Estimates, from a fitted model

For each compound: ML-estimated thermal conductivity [W/mK]; ML-estimated mean atomic volume [Å³/atom]
Na<sub>3</sub>Hf<sub>6</sub>Cr<sub>2</sub>In<sub>3</sub>O<sub>21</sub> is 2.07 11.9
NaLa<sub>2</sub>NbS<sub>6</sub> is 0.91 23
lithium lanthanum selenide LiLaSe2 is 1.71 25
Sc<sub>0.97</sub>Yb<sub>0.03</sub>BO<sub>3</sub> [#167] is 19.9 10.1
Zr<sub>3</sub>Ru<sub>3</sub>Sb<sub>4</sub> is 3.87 19.5
As<sub>0.84</sub>Sn<sub>0.16</sub> is 7.1 23
SrFPbGaS<sub>3</sub> is 0.89 22
KTlGa<sub>2</sub>Te<sub>4</sub> is 0.61 32
CsSc5S6 is 11.2 21
AgBr<sub>6</sub>IPb<sub>3</sub> is 0.260 31
CuLiS is 2.14 14.5
TlBiO<sub>2</sub> is 1.86 19.7
MgSnP<sub>2</sub> is 7.8 25
CdCr<sub>1.6</sub>Tm<sub>0.4</sub>Se<sub>4</sub> is 2.11 23
Sr<sub>0.999</sub>La<sub>0.001</sub>F<sub>2.001</sub> [#225] is 7.5 16.4
ScSiTe3 is 1.81 30
GdAgSb is 1.20 25
K<sub>3</sub>In<sub>3</sub>As<sub>2</sub>S<sub>11</sub> is 1.06 27
AlTe<sub>3</sub>Si [#148] is 1.25 29
Rb<sub>9</sub>BiS<sub>6</sub> is 0.57 35
Cr2VS4 is 3.02 16.2
Ba0.06Ge0.94Se is 0.98 24
Co<sub>0.06</sub>Cr<sub>0.94</sub>Sb<sub>5</sub>Ti<sub>10</sub> is 2.86 18.2
KAg<sub>9</sub>Te<sub>5</sub> is 0.211 25
Ba<sub>3</sub>Sr<sub>2</sub>P<sub>4</sub>O<sub>15</sub> is 1.61 14.3
La<sub>3</sub>LuO<sub>6</sub> is 3.34 16.9
KAgTe is 1.03 30
RbLu(CrO<sub>4</sub>)<sub>2</sub> is 2.60 16.2
Sm<sub>3</sub>Sc<sub>5</sub>O<sub>12</sub> is 3.43 12.6
CoBi<sub>2</sub>Se<sub>4</sub> [#166] is 1.08 25
Cs<sub>10</sub>V<sub>3</sub>Ag<sub>3</sub>Se<sub>2</sub>S<sub>12</sub> is 0.449 33
Cu<sub>3</sub>NbS<sub>3.81</sub>Te<sub>0.19</sub> is 3.36 21